Neural-network predictions (not first-principles results).

Calculations on GaTiF6 (R-3, No. 148) (evaluated at temperature T = 300 K) with ML-r2SCAN+U yield an isochoric heat capacity per unit volume of 2.7 MJ/(m³ K).
Calculations on Ni2TeO5 (C2/c, No. 15) (evaluated at temperature T = 300 K) with ML-r2SCAN meta-GGA yield an isochoric heat capacity per unit volume of 2.9 MJ/(m³ K).
Calculations on Sc2TeSeF2 (C2/m) (at 300 K) with ML-r2SCAN+rVV10 yield an isochoric heat capacity per unit volume of 1.8 MJ/(m³ K).
With ML-r2SCAN meta-GGA, we obtain for Hf3Th2Sn5O20 (P2, No. 3) (evaluated at temperature T = 300 K) an isochoric heat capacity per unit volume of 2.5 MJ/(m³ K).
With ML-r2SCAN+rVV10, we obtain for Ba6Mg6ZrS14 (I4/mcm) (at 300 K) an isochoric heat capacity per unit volume of 1.5 MJ/(m³ K).
With ML-r2SCAN+rVV10, we obtain for ordered Bi2S1.5Se1.5 (R3m, No. 160) (evaluated at temperature T = 300 K) an isochoric heat capacity per unit volume of 1.4 MJ/(m³ K).
With ML-r2SCAN meta-GGA, we obtain for Ba3P14Pb7O36 (P-1, No. 2) (evaluated at temperature T = 300 K) an isochoric heat capacity per unit volume of 1.8 MJ/(m³ K).
With ML-r2SCAN+rVV10, we obtain for ZnAs2O4 (P21/c) (at 300 K) an isochoric heat capacity per unit volume of 2.2 MJ/(m³ K).